A fitted model's guesses for real and hypothetical materials:

Calculations on a tetragonal CoSn2(101)/tetragonal Cu2WS4(001) stack with ML-r2SCAN+rVV10 (remark: this method failed a lab check) yield a work of separation of 0.37 J m-2.